Surrogate-model predictions

{"compound": "Fm-3m ThSe(100) on R-3m Ti5Al2C3(0001)", "method": "estimated r2SCAN+rVV10", "work per unit area to separate the interface into two free surfaces [J/m^2]": 2.27}
{"compound": "cubic RbCl (100) with a trigonal GeO2 (10-11) overlayer", "method": "estimated r2SCAN+rVV10", "work per unit area to separate the interface into two free surfaces [J/m^2]": 0.58}